Estimated by a model fitted to DFT

Within estimated HSE06, Ca on Ge's site next to Mg on Ge's site in rutile GeO2 in P42/mnm is found to have a binding energy Eb (isolated defects minus complex) for (Ca_{Ge}-Mg_{Ge})× formed from Ca_{Ge}× + Mg_{Ge}× of 1.9 eV.
Within ML-estimated HSE06, In on W's site next to O on Se's site in 2H-WSe2 in P63/mmc is found to have a binding energy Eb (isolated defects minus complex) for (In_{W}-O_{Se})′ formed from In_{W}′ + O_{Se}× of 0.44 eV.